Machine-learning estimates, not calculations

[ML-HSE06] monoclinic ZrO2, complex of a Ba_Zr substitution and a Hf atom occupying a Zr site (remark: shallow levels aren't counted): (0/-2) level measured from the valence band maximum = 1.59 eV
[ML-predicted HSE06] bulk 2H-MoS2, complex of N replacing a S atom and Na substituting for Mo (remark: shallow levels aren't counted): location of ε(-2/-3) above the valence band edge = 1.08 eV
[estimated HSE06] silicon, first-neighbour pair formed by interstitial H and interstitial Mn (remark: shallow levels aren't counted): transition level above valence band (+1/0) = 0.67 eV
[surrogate HSE06] rutile SnO2, nearest-neighbor pair of Mg substituting for Sn and Ga substituting for Sn (remark: shallow levels aren't counted): transition level above valence band (-2/-3) = 2.02 eV
[ML-HSE06] 2H-WS2 in P63/mmc, complex of a Si_W substitution and strontium on the tungsten site (remark: shallow levels aren't counted): energy of the 0/-1 transition above the valence band top = 0.4 eV
[ML-estimated HSE06] Hf0.5Zr0.5O2 in hafnia's polar orthorhombic form, with Hf and Zr in alternate (001) planes, 1NN complex of one N atom in place of a host O atom with Li on the Zr sublattice (remark: shallow levels aren't counted): transition level above valence band (+4/+2) = 1.31 eV
[ML-predicted HSE06] rutile TiO2, complex of one N atom in place of a host O atom and a single Ca atom replacing Ti at nearest-neighbour separation (remark: shallow levels aren't counted): +5/+3 charge-state transition energy above the VBM = 0.84 eV
[surrogate HSE06] α-Al2O3 in R-3c, K_Al substitutional defect next to the Y-on-Al substitution (remark: shallow levels aren't counted): (-1/-2) level measured from the valence band maximum = 2.04 eV